Estimated by a model fitted to DFT

crystal & space group & case & method & remark & result \\
\hline
monoclinic ZrO$_{2}$ & P2$_{1}$/c & Li at an interstitial site neighboring a Cd atom occupying a Zr lattice site & ML-predicted HSE06 & shallow levels aren't counted & ε(2+/+) − E$_{v}$ 0.21 eV \\
4H-SiC & P63mc & As on C's site next to P on C's site & estimated HSE06 & - & binding energy (energy cost of separating the pair) for neutral defects -0.5 eV \\
wurtzite GaN & P6$_{3}$mc & Hf atom occupying a Ga lattice site neighboring a C atom occupying a Ga lattice site & surrogate HSE06 & - & binding energy (energy cost of separating the pair) for Fermi energy at the valence band edge -0.12 eV \\
monoclinic HfO$_{2}$ & - & migration of the P interstitial, singly positive & ML-predicted r2SCAN & - & migration barrier 2.28 eV \\
theta-Al$_{2}$O$_{3}$ & - & Ti atom occupying an Al lattice site neighboring a F atom occupying an O lattice site & surrogate HSE06 & shallow levels aren't counted & ε(+/0) − E$_{v}$ 4.73 eV \\